# Learned estimates of DFT results for possibly hypothetical materials (not simulated directly)

When amorphous SiO<sub>2</sub>/HfO<sub>2</sub> with a mixed-oxide dipole layer (75% Zr, 25% Sm) is calculated with ML-r2SCAN (remark: a learned potential made the glass; this method failed a lab check; the HfO2 is largely crystalline), the threshold voltage shift ΔV<sub>th</sub> is -0.192 V.

We ran ML-r2SCAN on amorphous SiO<sub>2</sub>/HfO<sub>2</sub> with a dipole layer of Ce oxide (remark: a learned potential made the glass; this method failed a lab check; the HfO2 is largely crystalline) and found that its threshold voltage shift ΔV<sub>th</sub> is -0.486 V.

When amorphous SiO<sub>2</sub>/HfO<sub>2</sub> with a mixed-oxide dipole layer (50% Dy, 50% In) is calculated with ML-r2SCAN (remark: a learned potential made the glass; this method failed a lab check; the HfO2 is largely crystalline), the threshold voltage shift ΔV<sub>th</sub> is -0.249 V.

When an amorphous SiO<sub>2</sub>/HfO<sub>2</sub> gate stack with 10.9×10¹⁴ cations/cm² in its 50% Ac–50% Lu oxide dipole layer is calculated with ML-r2SCAN (remark: a learned potential made the glass; this method failed a lab check; the HfO2 is largely crystalline), the threshold voltage shift ΔV<sub>th</sub> is -0.428 V.

We ran ML-r2SCAN on an amorphous SiO<sub>2</sub>/HfO<sub>2</sub> gate stack with 10.9×10¹⁴ cations/cm² in its 50% Nb–50% Zr oxide dipole layer (remark: a learned potential made the glass; this method failed a lab check; the HfO2 is largely crystalline) and found that its threshold voltage shift ΔV<sub>th</sub> is -0.114 V.

We ran ML-r2SCAN on amorphous SiO2/HfO2 with an oxide layer of 75% Ag and 25% Rb (remark: a learned potential made the glass; this method failed a lab check; the HfO2 is largely crystalline) and found that its threshold voltage shift ΔV<sub>th</sub> is -1.287 V.

When amorphous SiO<sub>2</sub>/HfO<sub>2</sub> with a mixed-oxide dipole layer (75% Y, 25% Cs) is calculated with ML-r2SCAN (remark: a learned potential made the glass; this method failed a lab check; the HfO2 is largely crystalline), the threshold voltage shift ΔV<sub>th</sub> is -0.789 V.

When amorphous SiO<sub>2</sub>/HfO<sub>2</sub> with a mixed-oxide dipole layer (50% Ga, 50% Mo) is calculated with ML-r2SCAN (remark: a learned potential made the glass; this method failed a lab check; the HfO2 is largely crystalline), the threshold voltage shift ΔV<sub>th</sub> is -0.018 V.

When amorphous SiO2/HfO2 with an oxide layer of 75% Na and 25% Sm is calculated with ML-r2SCAN (remark: a learned potential made the glass; this method failed a lab check; the HfO2 is largely crystalline), the threshold voltage shift ΔV<sub>th</sub> is -1.364 V.

We ran ML-r2SCAN on amorphous SiO<sub>2</sub>/HfO<sub>2</sub> with a mixed-oxide dipole layer (50% Ge, 50% Zr) (remark: a learned potential made the glass; this method failed a lab check; the HfO2 is largely crystalline) and found that its threshold voltage shift ΔV<sub>th</sub> is -0.083 V.

When amorphous SiO<sub>2</sub>/HfO<sub>2</sub> with a mixed-oxide dipole layer (75% Tl, 25% Te) is calculated with ML-r2SCAN (remark: a learned potential made the glass; this method failed a lab check; the HfO2 is largely crystalline), the threshold voltage shift ΔV<sub>th</sub> is -1.114 V.

We ran ML-r2SCAN on amorphous SiO<sub>2</sub>/HfO<sub>2</sub> with a mixed-oxide dipole layer (75% C, 25% Sm) (remark: a learned potential made the glass; this method failed a lab check; the HfO2 is largely crystalline) and found that its threshold voltage shift ΔV<sub>th</sub> is -0.551 V.

We ran ML-r2SCAN on an amorphous SiO<sub>2</sub>/HfO<sub>2</sub> gate stack with 3.6×10¹⁴ cations/cm² in its 50% Be–50% P oxide dipole layer (remark: a learned potential made the glass; this method failed a lab check; the HfO2 is largely crystalline) and found that its threshold voltage shift ΔV<sub>th</sub> is -0.133 V.

When amorphous SiO<sub>2</sub>/HfO<sub>2</sub> with a mixed-oxide dipole layer (50% Ca, 50% Tc) is calculated with ML-r2SCAN (remark: a learned potential made the glass; this method failed a lab check; the HfO2 is largely crystalline), the threshold voltage shift ΔV<sub>th</sub> is -0.570 V.

We ran ML-r2SCAN on amorphous SiO<sub>2</sub>/HfO<sub>2</sub> with a dipole layer of Th oxide (10.9×10¹⁴ cations/cm²) (remark: a learned potential made the glass; this method failed a lab check; the HfO2 is largely crystalline) and found that its threshold voltage shift ΔV<sub>th</sub> is -0.413 V.

We ran ML-r2SCAN on amorphous SiO<sub>2</sub>/HfO<sub>2</sub> with a mixed-oxide dipole layer (50% Ac, 50% Y) (remark: a learned potential made the glass; this method failed a lab check; the HfO2 is largely crystalline) and found that its threshold voltage shift ΔV<sub>th</sub> is -0.519 V.

When amorphous SiO<sub>2</sub>/HfO<sub>2</sub> with a mixed-oxide dipole layer (75% Tc, 25% Al) is calculated with ML-r2SCAN (remark: a learned potential made the glass; this method failed a lab check; the HfO2 is largely crystalline), the threshold voltage shift ΔV<sub>th</sub> is -0.100 V.

We ran ML-r2SCAN on amorphous SiO2/HfO2 with an oxide layer of 50% Be and 50% Tm (remark: a learned potential made the glass; this method failed a lab check; the HfO2 is largely crystalline) and found that its threshold voltage shift ΔV<sub>th</sub> is -0.133 V.

We ran ML-r2SCAN on amorphous SiO<sub>2</sub>/HfO<sub>2</sub> with a mixed-oxide dipole layer (75% In, 25% Sc) (remark: a learned potential made the glass; this method failed a lab check; the HfO2 is largely crystalline) and found that its threshold voltage shift ΔV<sub>th</sub> is -0.135 V.

We ran ML-r2SCAN on amorphous SiO2/HfO2 with an oxide layer of 75% Sn and 25% Ti (remark: a learned potential made the glass; this method failed a lab check; the HfO2 is largely crystalline) and found that its threshold voltage shift ΔV<sub>th</sub> is -0.071 V.

When amorphous SiO<sub>2</sub>/HfO<sub>2</sub> with a mixed-oxide dipole layer (50% Ca, 50% Gd) is calculated with ML-r2SCAN (remark: a learned potential made the glass; this method failed a lab check; the HfO2 is largely crystalline), the threshold voltage shift ΔV<sub>th</sub> is -0.694 V.

We ran ML-r2SCAN on amorphous SiO<sub>2</sub>/HfO<sub>2</sub> with a mixed-oxide dipole layer (75% Sr, 25% Pr) (remark: a learned potential made the glass; this method failed a lab check; the HfO2 is largely crystalline) and found that its threshold voltage shift ΔV<sub>th</sub> is -1.053 V.

When amorphous SiO<sub>2</sub>/HfO<sub>2</sub> with a dipole layer of Be oxide (3.6×10¹⁴ cations/cm²) is calculated with ML-r2SCAN (remark: a learned potential made the glass; this method failed a lab check; the HfO2 is largely crystalline), the threshold voltage shift ΔV<sub>th</sub> is 0.054 V.

When amorphous SiO2/HfO2 with an oxide layer of 50% Ta and 50% W is calculated with ML-r2SCAN (remark: a learned potential made the glass; this method failed a lab check; the HfO2 is largely crystalline), the threshold voltage shift ΔV<sub>th</sub> is -0.231 V.